Estimated by a model fitted to DFT

Task: estimate the ML-r2SCAN+rVV10 result for Ca (111) on a rutile-structured IrO2 (101) substrate (remark: this method has passed no lab check, and failed one on pairs that react).
Answer: work of separation (WoS) 3.94 J m-2